These calculated values have been blurred a little, so none is exact.

For the O$_{\mathrm{N}}$–O$_{\mathrm{N}}$ pair in sinoite (disilicon dinitride oxide), the binding energy (> 0 is attractive) for O$_{\mathrm{N}}$[+] + O$_{\mathrm{N}}$[+] → (O$_{\mathrm{N}}$–O$_{\mathrm{N}}$)[2+] at the approximate HSE06 level of theory is about -0.92 eV.
The value we adopt for the approximate HSE06+SOC change in n-type Schottky barrier height of sample 2 of the contact of amorphous Mo$_{0.33}$Si$_{0.67}$ on silicon with Si replaced by Sn at plane 2, site 1 (4 Si neighbours) is 0.2 eV.
Going by approximate r2SCAN, the partitioning energy (bulk In$_{0.5}$Ga$_{0.5}$As minus bulk InP) for the Be-on-Ga or Be-on-In substitutional defect at the interface of In$_{0.5}$Ga$_{0.5}$As on (001) InP (1.43×10¹⁴ cm⁻²) should be about -0.24 eV.
The approximate HSE06 number for the binding energy (> 0 is attractive) for Al$_{\mathrm{Ge}}$[-] + Al$_{\mathrm{Ge}}$[-] → (Al$_{\mathrm{Ge}}$–Al$_{\mathrm{Ge}}$)[2-] of the Al$_{\mathrm{Ge}}$–Al$_{\mathrm{Ge}}$ pair in argutite (germanium(IV) oxide) is 0.02 eV.
At the approximate HSE06 (VASP, on a learned potential's structure, coarse mesh) level, the segregation energy per point defect for the Σ17(223) Cu GB with S_Cu at the loose site is about -0.38 eV.
The value we adopt for the approximate r2SCAN+rVV10 with HSE06 band edges E$_v$(InSe) - E$_v$(Mo$_{0.75}$W$_{0.25}$Te$_2$) of a Mo$_{0.75}$W$_{0.25}$Te$_2$/InSe heterobilayer (remark: this method failed a lab check: barrier for holes) is -1.94 eV.
Entry for LaAl0.5Y0.5O3/La0.5Bi0.5ScO3 on LaInO3(001) (remark: this method failed a lab check: barrier for electrons): approximate dielectric-dependent hybrid+SOC E$_c$(La$_{0.5}$Bi$_{0.5}$ScO$_3$) - E$_c$(LaAl$_{0.5}$Y$_{0.5}$O$_3$) = about -2.0 eV.
With approximate r2SCAN+rVV10 with HSE06 band edges, the E$_c$(LaOBr) - E$_c$(WTeS) for LaOBr on WTeS is about 2.06 eV.
Note on interstitial Pd (Pd$_{\mathrm{i}}$) diffusion in bixbyite yttrium sesquioxide (Ia$\bar{3}$, No. 206, +2 charge state, unpaired electrons: 2) (remark: If the spin changes on the way, to 0 unpaired electrons, the barrier in r2SCAN could be as low as 1.27 eV; If the spin changes on the way, to 0 unpaired electrons, the barrier in HSE06 could be as low as 1.28 eV): E$_{mig}$ for 3D diffusion with approximate HSE06 is about 1.8 eV.
Approximate r2SCAN (Ansatz, on a learned potential's structure, grain ang: 14, mesh ang: 45, relaxed ang: 10) segregation energy per point defect for a Σ = 9 (221) CSL boundary in copper containing C interstitials at sites 1 and 3, O in place of the loosely packed host atom and S in place of the tightly packed one: about -0.70 eV.
Our approximate HSE06+SOC estimate of the E$_v$(In$_{0.125}$Al$_{0.0625}$Ga$_{0.8125}$Sb) - E$_v$(GaSb) for the In$_{0.125}$Al$_{0.0625}$Ga$_{0.8125}$Sb/GaSb interface grown on GaSb(001) is -0.01 eV.
The table lists the approximate HSE06+SOC E$_v$(CdTe) - E$_v$(Cd$_{0.6875}$Mg$_{0.3125}$Se$_{0.125}$Te$_{0.875}$) for the CdTe/Cd$_{0.6875}$Mg$_{0.3125}$Se$_{0.125}$Te$_{0.875}$ interface grown on CdTe(001) as about 0.20 eV.
Our approximate r2SCAN estimate of the (5+/3+) charge transition level above the VBM for the Y$_{\mathrm{Hf}}$–C$_{\mathrm{O}}$ pair in monoclinic hafnium(IV) oxide (P2$_1$/c, No. 14) (remark: C_O–Y_Hf(+5) has rearranged away from the named sites; C_O–Y_Hf(+5) may not be converged) is about 1.39 eV.
The approximate r2SCAN value of the (0/-) charge transition level above the VBM for Li on Ga's site next to S on N's site in wurtzite GaN (P63mc) is about 0.54 eV.
Modelling vanadium in molybdenum at 500 K with approximate r2SCAN, one finds that the ΔE$_{seg}$ (deepest site) is about -0.18 eV.
In the approximate PBE0 description of the Ga$_{\mathrm{Mg}}$–Al$_{\mathrm{Mg}}$ pair in magnesium monoxide, the (2+/0) charge transition level above the VBM is about 5.6 eV.
For Ta migration by the vacancy mechanism in W (Im-3m, bcc, on W's site, paired with a vacancy of W), approximate r2SCAN gives the diffusion activation energy Q as 5.6 eV.
